{"compound": "Ti2Tl2O7", "space_group": "P-1", "method": "ML-r2SCAN", "remark": "without LO-TO splitting", "highest zone-center phonon frequency [cm-1]": 812}
{"compound": "DyMg4O10B3", "space_group": "Cm", "method": "ML-r2SCAN+rVV10", "remark": "without LO-TO splitting", "highest zone-center phonon frequency [cm-1]": 1410}